| compound | symmetry | case | method | remark | result |
|---|---|---|---|---|---|
| Nb2Cu2O7 | No. 43 | (110) slab | ML-r²SCAN | - | surface energy σ 0.84 J/m² |
| Ni3Cu9Nb4Se16 | No. 105 | - | ML-HSE06 | - | high-frequency dielectric constant 7.43 |
| Re (0001) bonded to Al-terminated AlB2 (0001) | - | - | ML-r2SCAN+rVV10 | this method failed a lab check | interfacial work of separation 4.17 J/m² |
| In0.25Al0.0625Ga0.6875As/In0.5Ga0.5As0.625P0.375 on GaAs0.5Sb0.5(001) | - | - | ML-HSE06 + spin-orbit coupling | this method failed a lab check | valence band offset ΔE_v (positive if lower in In0.5Ga0.5As0.625P0.375) 0.14 eV |
| amorphous Ge30Sb21Si15S34 | - | - | ML-r²SCAN | a learned potential made the glass | dielectric constant κ (static) 16.4 |
| Na4O(SO4) | P21 | - | ML-r²SCAN | - | B_0 38.8 GPa |
| a-Sn26Ag21Ge9Te44 | - | - | ML-r2SCAN with HSE06's shift | a learned potential made the glass; this method failed a lab check | predicted Tauc gap energy E_T 0.45 eV |
| bismuth (Bi) | No. 166 | Al as a dilute alloying solute | ML-r2SCAN+rVV10 | - | solution energy relative to the elemental solute 0.83 eV |
| InPtSe | No. 25 | - | ML-r²SCAN | without LO-TO splitting | highest Γ-point phonon frequency 217 cm^-1 |
| Cu7La10O22 | No. 65 | - | ML-r2SCAN+U | - | shear elastic modulus 63 GPa |
| Pt3Sn (111) bonded to TiO2-terminated BaTiO3 (001) | - | - | ML-r2SCAN+rVV10 | this method failed a lab check | interfacial work of separation 1.20 J/m² |
| In2Sr3P4 | No. 15 | - | ML-r2SCAN+rVV10 | - | isotope-pure κ_ph at T = 300 K, averaged over directions (BTE, r2SCAN) 1.88 W/(m K) |
| SnTi7Ca16O32 | No. 12 | - | ML-r2SCANh | - | predicted bandgap 3.99 eV |
| Cs24S8ClF7 | R3 | - | ML-HSE06 | - | predicted bandgap 3.17 eV |
| TlCuScS3 | P21/m | - | ML-r²SCAN | - | E_form -1.12 eV per atom |
| amorphous Ga35Al30P25Sn10 oxide | - | - | ML-r2SCAN+rVV10 | a learned potential made the glass | material density 3.89 g/cm³ |
| a-Ga19Ge27As14Te10Se30 | - | - | ML-r2SCAN+D3 | a learned potential made the glass | energy of formation -0.19 eV per atom |
| β-(AlxGa1−x)2O3 (x = 0.75)/β-(AlxGa1−x)2O3 (x = 0.625) heterojunction, pseudomorphic on β-Al0.25Ga1.75O3(010) | - | - | an ML model of a dielectric-dependent hybrid + spin-orbit coupling | this method failed a lab check | conduction band offset ΔE_c (positive if lower in β-Al1.5Ga0.5O3) -0.18 eV |
| Pt5AgSe8 | No. 216 | neutral Se vacancy (V_{Se}), Se-rich | ML-r2SCAN+D4 | - | E_f 1.62 eV |
| BaGa2O(BO3)2 | R32 | (10-10) surface, from the bulk band edges | ML-r²SCAN | - | VBM depth below vacuum 7.28 eV |
| SrMg4Sn2 | P42/mnm | - | ML-r²SCAN | - | B_0 41.7 GPa |
| GaAl3As4 | P-43m | As vacancy | ML-r2SCAN with HSE06 band edges | further charges may be stable | (0/-1) charge transition level above the VBM 1.21 eV |
| SnC6As2H18Cl4 | No. 14 | - | ML-r2SCAN+rVV10 | - | predicted bandgap 3.40 eV |
| Ga2SeS5 | P1 | - | ML-r2SCAN+rVV10 | without LO-TO splitting | highest Γ-point phonon frequency 436 cm^-1 |
| SiSeS | No. 65 | substitutional P impurity at the Si site (P_{Si}) | ML-r2SCAN+rVV10 with HSE06 band edges | further charges may be stable | (+1/0) charge transition level above the VBM 1.59 eV |
| 1L-phosphorene on a VS2 electrode | - | - | ML-r2SCAN+rVV10 | - | unrelaxed work of separation W_sep 0.33 J/m² |
| BaSnO3/BaxPb1−xSnO3 (x = 0.5) heterojunction, pseudomorphic on KTaO3(001) | - | - | an ML model of a dielectric-dependent hybrid + spin-orbit coupling | this method failed a lab check | valence band offset ΔE_v (positive if lower in Ba0.5Pb0.5SnO3) -0.71 eV |
| K3PO3Se | No. 11 | - | ML-r²SCAN | - | hole mass 10.5 m0 |
| a-Al2O3 with a VTi metal gate | - | - | ML-r²SCAN | a learned potential made the glass | unrelaxed work of separation 3.82 J/m² |
| Ti3Hg3Bi2Te3PbO24 | No. 163 | - | ML-r²SCAN | - | high-frequency dielectric constant 5.37 |
| Ta48Si15As | No. 1 | (1-10) slab | ML-r²SCAN | - | surface energy σ 2.67 J/m² |
| dibarium trisilicate (Ba2Si3O8) | No. 4 | substitutional F impurity at the O site (F_{O}), in the growth that favours it most | ML-r2SCAN with HSE06 band edges | further charges may be stable | defect formation energy with E_F halfway between the VBM and CBM 0.48 eV |